* Cs$_8$KYZr$_3$Sb$_8$ (C2, monoclinic): ML-DFT-r2SCAN (remark: without LO-TO splitting) highest optical phonon frequency at Γ 235 cm⁻¹
* amorphous Nb$_{27}$Te$_{12}$Se$_{47}$S$_{14}$: ML-r2SCAN with HSE06's shift (remark: a learned potential made the glass; this method failed a lab check) estimated optical band gap (Tauc) 1.44 eV
* TiAg$_2$ (I4/mmm, tetragonal), (001) slab: ML-r2SCAN+rVV10 γ$_{surf}$ 1.54 J/m2
* Zr$_5$Pb$_2$C$_3$ (R$\bar{3}$m, rhombohedral): ML-DFT-r2SCAN E$_f$ -0.84 eV/atom
* amorphous Ge$_{32}$Si$_{26}$Se$_{14}$S$_{28}$: ML-r2SCAN+rVV10 (remark: a learned potential made the glass) Young's modulus E 40.1 GPa
* MnRh$_2$S$_4$ (C2/m, monoclinic), (100) slab: ML-DFT-r2SCAN ionization potential (IP) 4.67 eV
* PtSi/ZnO (000$\bar{1}$): ML-r2SCAN with HSE06 band edges (remark: this method failed a lab check) n-type Schottky barrier 0.26 eV
* CaAu$_2$F$_8$ (P2$_1$/c, monoclinic): ML-r2SCAN+U (remark: without LO-TO splitting) highest optical phonon frequency at Γ 628 cm⁻¹
* Ti$_2$Cs$_4$InSb (R$\bar{3}$m, rhombohedral), (11$\bar{2}$0) slab: ML-DFT-r2SCAN γ$_{surf}$ 0.20 J/m2
* Ta$_4$Cl$_3$O$_4$F$_9$ (P4$_2$/mnm, tetragonal): ML-DFT-HSE06 electronic contribution to the dielectric constant 2.88
* TiSr$_2$In$_9$ (R$\bar{3}$m, rhombohedral): ML-DFT-r2SCAN estimated VBM–CBM gap 0.00 eV
* iridium triphosphide (IrP$_3$) (Pm$\bar{3}$m, cubic), (100) slab: ML-DFT-r2SCAN E$_{ads}$(O) from r2SCAN -0.08 eV
* TiNi$_2$Ga/ZnTe (001): ML-r2SCAN with HSE06 band edges (remark: this method failed a lab check) n-type Schottky barrier 1.15 eV
* GdCo$_2$AsRuWO$_{12}$ (P$\bar{1}$, triclinic): ML-DFT-HSE06 estimated VBM–CBM gap 1.97 eV
* GaAs/In0.5Al0.125Ga0.375Sb on In0.5Al0.5P(001): ML-HSE06 + SOC (remark: this method failed a lab check) E$_c$(In$_{0.5}$Al$_{0.125}$Ga$_{0.375}$Sb) - E$_c$(GaAs) 0.01 eV
* film of crystalline SbTiN$_2$ on a-ZrO$_2$: ML-DFT-r2SCAN (remark: a learned potential made the glass; this method failed a lab check) Φ$_m$,eff 4.03 eV
* Co$_9$Al$_3$B (P$\bar{3}$m1, trigonal), boron vacancy hopping, path: the easiest: ML-r2SCAN on a learned potential's paths migration barrier 2.06 eV
* Na$_3$CaLa$_5$U$_3$Tl$_3$S$_{15}$ (P2$_1$/m, monoclinic): ML-r2SCAN+rVV10 elastic shear modulus 24.7 GPa
* NiB (010)/GaAs (100) stack, lattice match 2: ML-r2SCAN+rVV10 with HSE06 band edges (remark: this method failed a lab check) n-type Schottky barrier 1.02 eV
* amorphous Co$_{33}$Lu$_{19}$Te$_{25}$Se$_{23}$: ML-r2SCAN with HSE06's shift (remark: a learned potential made the glass; this method failed a lab check) estimated optical band gap (Tauc) 1.87 eV
* β-Al$_{1.25}$In$_{0.5}$Ga$_{0.25}$O$_3$/β-Fe$_2$O$_3$ heterojunction on β-AlGaO$_3$(010): an ML model of a dielectric-dependent hybrid + SOC (remark: this method failed a lab check) E$_c$(β-Fe$_2$O$_3$) - E$_c$(β-Al$_{1.25}$In$_{0.5}$Ga$_{0.25}$O$_3$) -0.51 eV
* Pd$_2$GaBe (Pmn2$_1$, orthorhombic): ML-DFT-r2SCAN E$_f$ -0.58 eV/atom
* CaZrSiO$_5$ (C2/c, monoclinic), missing oxygen atom (v$_{O}$), in the growth that favours it most: ML-r2SCAN with HSE06 band edges (remark: further charges may be stable) defect formation energy E^f for a mid-gap Fermi level -0.57 eV
* ZrRu/β-Ga$_2$O$_3$ (100): ML-r2SCAN with HSE06 band edges (remark: this method failed a lab check) n-type Schottky barrier 0.13 eV